Surrogate-model predictions

Compound & Symmetry & System & Theory & Kinetic barrier to long-range diffusion [eV] \\
\hline
HfO2 & P21/c & Re migration by the vacancy mechanism, monoclinic, on Hf's site, paired with a vacancy of Hf, charge -1 & ML-estimated HSE06 & 3.5 \\